# Properties predicted by machine learning for materials that may not exist (not simulated directly)

- YSc2CdO (P4/mmm): ML-DFT-r2SCAN crystallographic density Dx 5.33 g/cc
- Cu2Ti3W(PO4)6 (P1): ML-r²SCAN+U crystallographic density Dx 3.69 g/cc
- Mg3Al3Cu2As2Ir5 (C2/m): ML-DFT-r2SCAN crystallographic density Dx 10.1 g/cc
- PdHfO4 (C2/c): ML-r²SCAN+U crystallographic density Dx 8.72 g/cc
- Sc4C4PH12ClF12 (F-43m): ML-HSEsol crystallographic density Dx 2.36 g/cc
- CdMn5Cl12 (C2/m): ML-r²SCAN+U+rVV10 crystallographic density Dx 3.24 g/cc
- CaSi2Pd3 (P6/mmm): ML-DFT-r2SCAN crystallographic density Dx 6.71 g/cc
- PaSbO5 (C2/c): ML-DFT-r2SCAN crystallographic density Dx 7.30 g/cc
- Mn2SCl2 (R3m): ML-r²SCAN+rVV10 crystallographic density Dx 3.34 g/cc
- Ti3Co4Cu (P-6m2): ML-DFT-PBEsol crystallographic density Dx 7.57 g/cc
- Hg2ZrTe2 (R3m): ML-r²SCAN+rVV10 crystallographic density Dx 8.28 g/cc
- Ag2SO4 (Pbam): ML-DFT-r2SCAN crystallographic density Dx 5.55 g/cc